crystal	symmetry	case	theory	remark	result
GdScH2Br4	P-6m2	-	ML-r2SCAN+rVV10	-	hole effective mass 1.5 m₀
BiSbTeS2	Pnma, #62	Sb-on-S antisite	ML-r2SCAN with HSE06 band edges	further charges may be stable	trap level E_t − E_v (0/-) 0.5 eV